Estimates, from a fitted model

# ML-estimated shear modulus [GPa]
Mn2GeC: 76
Al2 Bi2 S3 Se3: 17.5
hexagonal Ti3Si0.53Ge0.47C2 (P63/mmc, No. 194): 134
Al1 La2 Pt9: 71
Bi0.76Sb1.24Se2.73O0.27: 17.8
ZrC0.893Si0.047: 160
Ba0.05Sr0.95Gd2Al2O7: 108
trigonal Mn3 Sb2 (P-3m1, No. 164): 23.8
Al8 Be4 Yb1: 67
MoPd3: 87
Eu0.75La0.25FeP2: 58
In0.8Al1.2O3: 99
Al0.8Co6.32W0.8448N0.0352: 100
HoP2ZnAg: 44.5
Ge2 K1 Se6: 9.4
Hf4Li3Fe2B3O17: 71
hexagonal Nb4Cu0.6Al0.4C3 (P63/mmc, No. 194): 113
O4 Pt2 Sn1: 69
Cr2 Li1 O7 Rb1: 11.9
In5 Ir3: 53
Ta1 Ti1 V1: 40.0
Zn0.74Fe0.18Mg0.08Al2S0.2O3.8: 90
Mg1 Sb1: 23.4
CaCo1.77Ni0.23As2: 43.8